Estimates, from a fitted model

Columns: ML-estimated enthalpy of formation [eV/atom]; ML-estimated mean atomic volume [Å³]
CaPbO3 (calcium metaplumbate): -1.99 13.7
Sr2Ti6MoFe2O20: -2.92 11.8
CsTe7: -0.24 38
V3Pt2: -0.42 14.2
EuSn2: -0.66 28
SmO(OH) (P21/m): -2.86 11.7
NaHgPS4: -0.62 24
Ni3P2: -0.53 11.7
Sr6Rh23: -0.14 17.6
BrN: 0.23 28
Mo1.62Pt1.38: -0.30 15.0
ZnFe6O10: -1.72 10.5
ScClO: -3.34 17.9
Ba3S2O7: -2.60 17.0
Ba3As2 (tribarium diarsenide): -1.24 37
KBa3HF8: -3.63 17.6